Rb₂SeBr₄ (space group No. 139) was studied in ML-r²SCAN+rVV10, where its effective mass of holes in the a–b plane equals 5.3 mₑ.

Within ML-r²SCAN, BiScCF2 (space group P3m1) is found to have an effective mass of holes in the a–b plane of 0.87 mₑ.

Within ML-r²SCAN+rVV10, SiTc3Se2S6 (space group P3m1) is found to have an effective mass of holes in the a–b plane of 1.12 mₑ.

Within ML-r²SCAN+rVV10, Ba₂CdSe₃ (space group No. 164) is found to have an effective mass of holes in the a–b plane of 1.14 mₑ.

SeF4 (space group P42/m) was studied in ML-r²SCAN, where its effective mass of holes in the a–b plane equals 3.7 mₑ.

LuWO₄Br (space group No. 129) was studied in ML-r²SCAN, where its effective mass of holes in the a–b plane equals 1.89 mₑ.

YLiS₂ (space group No. 109) was studied in ML-r²SCAN, where its effective mass of holes in the a–b plane equals 1.06 mₑ.

Within ML-r²SCAN, Mg2NbTlO6 (space group R3) is found to have an effective mass of holes in the a–b plane of 2.97 mₑ.

Ba3YIrO6 (space group R-3c) was studied in ML-r²SCAN, where its effective mass of holes in the a–b plane equals 7.4 mₑ.

Within ML-r²SCAN+rVV10, Ba₃SbN (space group No. 194) is found to have an effective mass of holes in the a–b plane of 0.49 mₑ.

Within ML-r²SCAN, K₆CdO₄ (space group No. 137) is found to have an effective mass of holes in the a–b plane of 12.6 mₑ.

Ra₂CaO₃ (space group No. 164) was studied in ML-r²SCAN, where its effective mass of holes in the a–b plane equals 1.71 mₑ.

Nb2O3(SeO4)2 (space group P-4n2) was studied in ML-r²SCAN+rVV10, where its effective mass of holes in the a–b plane equals 6.0 mₑ.

TlZn₃GaO₆ (space group No. 160) was studied in ML-r²SCAN, where its effective mass of holes in the a–b plane equals 1.59 mₑ.

Within ML-r²SCAN, SrCoIO₆ (space group No. 149) is found to have an effective mass of holes in the a–b plane of 11.3 mₑ.

LiScMgBr₆ (space group No. 149) was studied in ML-r²SCAN+rVV10, where its effective mass of holes in the a–b plane equals 2.76 mₑ.

Within ML-r²SCAN, RaCeV₂O₈ (space group No. 164) is found to have an effective mass of holes in the a–b plane of 2.19 mₑ.

Within ML-r²SCAN+U+rVV10, CdMn₃Br₈ (space group No. 166) is found to have an effective mass of holes in the a–b plane of 2.07 mₑ.

Rb2NbI5Br (space group I4mm) was studied in ML-r²SCAN+rVV10, where its effective mass of holes in the a–b plane equals 5.0 mₑ.

LiSr3CoO6 (space group R-3c) was studied in ML-r²SCAN, where its effective mass of holes in the a–b plane equals 4.3 mₑ.

Within ML-r²SCAN, NiZrV2O8 (space group P-3m1) is found to have an effective mass of holes in the a–b plane of 2.42 mₑ.

Within ML-r²SCAN+rVV10, Cs₂CdTeS (space group No. 156) is found to have an effective mass of holes in the a–b plane of 1.18 mₑ.

yttrium trihydride (YH₃) (space group No. 194) was studied in ML-r²SCAN, where its effective mass of holes in the a–b plane equals 0.283 mₑ.

Within ML-r²SCAN, cadmium titanium oxide (CdTiO₃) (space group No. 167) is found to have an effective mass of holes in the a–b plane of 1.87 mₑ.

Within ML-r²SCAN+rVV10, Hg2SiS4 (space group I-4m2) is found to have an effective mass of holes in the a–b plane of 1.04 mₑ.

Within ML-r²SCAN, KPrO₂ (space group No. 166) is found to have an effective mass of holes in the a–b plane of 2.05 mₑ.

CdMnO3 (space group R-3) was studied in ML-r²SCAN, where its effective mass of holes in the a–b plane equals 3.09 mₑ.

Within ML-r²SCAN+rVV10, Sr5P3Cl (space group I4/mcm) is found to have an effective mass of holes in the a–b plane of 0.70 mₑ.

BaCaTe₂ (space group No. 123) was studied in ML-r²SCAN+rVV10, where its effective mass of holes in the a–b plane equals 0.61 mₑ.

Ra₂Nb₆Al₃Sn₇Au₃ (space group No. 122) was studied in ML-r²SCAN, where its effective mass of holes in the a–b plane equals 1.24 mₑ.

Within ML-r²SCAN+U, AgAuO₂ (space group No. 98) is found to have an effective mass of holes in the a–b plane of 1.75 mₑ.

zinc metatitanate (ZnTiO₃) (space group No. 161) was studied in ML-r²SCAN, where its effective mass of holes in the a–b plane equals 1.91 mₑ.